Machine-learning estimates, not calculations

## ytterbium(111) [Fm-3m]/titanium monosilicide (110) [Pnma] interface
ML-predicted r2SCAN+rVV10 results
work of separation W_sep: 2.12 J m⁻²

## rhodium(111) [Fm-3m]/tungsten disilicide (001) [I4/mmm] interface
ML-predicted r2SCAN+rVV10 results
work of separation W_sep: 5.24 J m⁻²

## F-43m HoAuSn(110) on Pm-3m KMgH3(110)
ML-predicted r2SCAN+rVV10 results
work of separation W_sep: 1.37 J m⁻²

## boron nitride (100) [F-43m]/KLaO2(10-14) [R-3m] interface
ML-predicted r2SCAN+rVV10 results
work of separation W_sep: 3.34 J m⁻²

## RbTbSe2(0001) [R-3m]/CaMg2Bi2(0001) [P-3m1] interface
ML-predicted r2SCAN+rVV10 results
work of separation W_sep: 0.26 J m⁻²

## Pnma MoO3(100) on Fm-3m Li2Te(111)
ML-predicted r2SCAN+rVV10 results
work of separation W_sep: 0.65 J m⁻²

## Ti-terminated 211 MAX-structured Ti2GaC(0001) covered by molybdenum(110)
ML-predicted r2SCAN+rVV10 results
remark: this method has passed no lab check, and failed one on pairs that react
work of separation W_sep: 5 J m⁻²

## dititanium carbide (111) [Fd-3m]/titanium(10-11) [P63/mmc] interface
ML-predicted r2SCAN+rVV10 results
work of separation W_sep: 5.18 J m⁻²

## PdHg(110) [P4/mmm]/potassium magnesium hydride (110) [Pm-3m] interface
ML-predicted r2SCAN+rVV10 results
remark: this method failed a lab check: work of separation
work of separation W_sep: 1.11 J m⁻²

## zirconium dodecaboride (100) [Fm-3m]/Ta2GaC(0001) [P63/mmc] interface
ML-predicted r2SCAN+rVV10 results
work of separation W_sep: 4.9 J m⁻²

## germanium dioxide (110) (rutile type) covered by tungsten(110)
ML-predicted r2SCAN+rVV10 results
remark: this method failed a lab check: a work of adhesion's change between two substrates
work of separation W_sep: 2.13 J m⁻²

## barium cerate (001) [Pnma]/barium metaplumbate (100) [Imma] interface
ML-predicted r2SCAN+rVV10 results
work of separation W_sep: 2.68 J m⁻²